Estimates, from a fitted model

# room-temperature ML-estimated χ for CCl3H6OSn (Pm-3m)
value = '2.3 electron volts'